At the ML-r2SCAN level, C4Pt3Si (I4/mmm) shows a formation energy from the elements of 0.2 eV/atom.